Machine-learning estimates, not calculations

surrogate HSE06 run on 4H-silicon carbide, complex of a Sc-for-Si substitution and a Cl-for-C substitution finished: binding energy of the complex ((Cl_C–Sc_Si)⁺² formed from Cl_C⁺³ + Sc_Si⁻¹, positive means attraction) = 2.28 eV
estimated HSE06 run on alpha-SnO [P4/nmm], F on O's site next to Sr on Sn's site finished: binding energy of the complex ((F_O–Sr_Sn)⁺¹ formed from F_O⁺¹ + Sr_Sn⁰, positive means attraction) = 0.17 eV
ML-HSE06 run on silicon, complex of a substitutional N atom and a substitutional Ag atom finished: binding energy of the complex ((Ag_Si–N_Si)⁰ formed from Ag_Si⁰ + N_Si⁰, positive means attraction) = 1.88 eV
ML-HSE06 run on low quartz (silica), complex of a Li interstitial and a F-for-O substitution finished: binding energy of the complex ((F_O–Li_i)⁰ formed from F_O⁻¹ + Li_i⁺¹, positive means attraction) = 1.76 eV
estimated HSE06 run on h-boron nitride, complex of a Sn-for-B substitution and an Al-for-B substitution finished: binding energy of the complex ((Al_B–Sn_B)⁻² formed from Al_B⁻¹ + Sn_B⁻¹, positive means attraction) = 0.32 eV
estimated HSE06 run on monoclinic hafnium oxide [P21/c, No. 14], complex of a Mo-for-Hf substitution and a Ca-for-Hf substitution finished: binding energy of the complex ((Ca_Hf–Mo_Hf)⁺³ formed from Ca_Hf⁰ + Mo_Hf⁺² + h⁺, positive means attraction) = 0.23 eV
ML-estimated HSE06 run on aluminum arsenide, complex of a Sb-for-Al substitution and a C-for-As substitution finished: binding energy of the complex ((C_As–Sb_Al)⁺¹ formed from C_As⁻¹ + Sb_Al⁺², positive means attraction) = 1.02 eV
ML-estimated HSE06 run on tetragonal SrTiO3 [I4/mcm], Be on Sr's site next to F on O's site finished: binding energy of the complex (Fermi energy at the conduction band edge, positive means attraction) = 0.06 eV
surrogate HSE06 run on 2H-WS2 [P63/mmc], Cd on W's site next to In on W's site finished: binding energy of the complex ((Cd_W–In_W)⁰ formed from Cd_W⁰ + In_W⁻¹ + h⁺, positive means attraction) = 0.47 eV
surrogate HSE06 run on zinc telluride, complex of a missing Te atom and a missing Te atom finished: binding energy of the complex ((V_Te–V_Te)⁺² formed from V_Te⁰ + V_Te⁺², positive means attraction) = 0.42 eV
ML-HSE06 run on IGZO [P2/m, No. 10], complex of a missing O atom and a Be-for-Zn substitution, ordered alloy structure finished: binding energy of the complex (neutral pair from neutral constituents, positive means attraction) = -0.05 eV
estimated HSE06 run on zinc oxide, complex of a Cl interstitial and a Si-for-Zn substitution finished: binding energy of the complex ((Si_Zn–Cl_i)⁺³ formed from Si_Zn⁺² + Cl_i⁺¹, positive means attraction) = -1.17 eV